Surrogate-model predictions

- HfZrO4 in Pc, Fe_Hf-Cu_i pair, an ordered alloy: ML-HSE06 (remark: shallow levels aren't counted) position of the -4/-5 level above the VBM 5.58 eV
- zinc-blende ZnSe, La on the Zn site next to Te substituting for Se: ML-HSE06 binding energy evaluated at the valence band's top 0.05 eV